Mn2CrS3 (Ibam) by ML-r2SCAN+rVV10 => mean lattice thermal conductivity with one isotope of each element at 300 K by the Boltzmann equation in r2SCAN 5.8 W/(m K)
Ac$_2$MoWO$_8$F$_2$ (C2/m) by ML-HSE06 => electronic permittivity 2.93